A fitted model's guesses for real and hypothetical materials

[ML-r²SCAN+U] Fe₂Ti₃Sb(PO₄)₆ (P1) (remark: without LO-TO splitting): highest Γ-point phonon frequency = 1206 cm-1
[ML-r²SCAN on a learned potential's paths] strontium orthogermanate (Sr₂GeO₄) (C2/m), Sr vacancy hopping, ion charge: 2, path: the easiest: barrier height for migration = 1.07 eV